Predictions of a model fitted to DFT for materials that may not exist (not first-principles results):

When strontium aluminum silicon oxide glass (Al/(Sr+Al+Si) = 0.25, Si/(Sr+Al+Si) = 0.24) is calculated with ML-r2SCAN (remark: a learned potential made the glass), the predicted Eg including tail states is 3.93 eV. We ran ML-r2SCAN on a (1 1 0) slab of full-Heusler Ru2MnGe and found that its ΔE_O* (r2SCAN) is -0.49 eV. When InHgSc4C16N16 in P-3m1, #164 is calculated with ML-HSE06+D3, the predicted band-gap energy is 0.07 eV. When a (0001) slab of Rb2MnZr3S8 in R3m, #160 (from the bulk band edges) is calculated with ML-HSE06, the E_vac − E_VBM is 2.83 eV. When a film of TiW(110) [bcc (110)] on MoP(10-10), lattice match 2 is calculated with ML-r2SCAN+rVV10 (remark: this method failed a lab check), the ideal work of separation (W_sep) is 4.86 J/m². When a neutral missing gold atom (v_Au) in RbAuSe2 in P4/mbm, #127 (gold chemical potential at its upper limit) is calculated with ML-r2SCAN+rVV10, the formation enthalpy is 1.88 eV. When Y2Sc4Ga3Ni12 in I4/mmm, #139 is calculated with ML-r2SCAN, the direction-averaged coefficient of linear thermal expansion (CLTE) at room temperature is 12.3 ppm/K. We ran ML-r2SCAN+U on CuMgO2 in C2/m, #12 and found that its ΔEf is -1.88 eV per atom. We ran ML-r2SCAN on TaTi8VRh6 in Pmm2, #25 and found that its ΔEf is -0.67 eV per atom. We ran ML-r2SCAN+rVV10 on silicon yttrium aluminum oxide glass (Y/(Si+Y+Al) = 0.28, Al/(Si+Y+Al) = 0.1) (remark: a learned potential made the glass) and found that its formation energy per atom (E_form) is -3.24 eV per atom. We ran ML-r2SCAN on Ga2TeS2 in I4_1md, #109 and found that its total (electronic + ionic) dielectric constant is 8.5. We ran ML-r2SCAN on Sc15Nb2InN14 in C2/m, #12 and found that its predicted band-gap energy is 0.00 eV.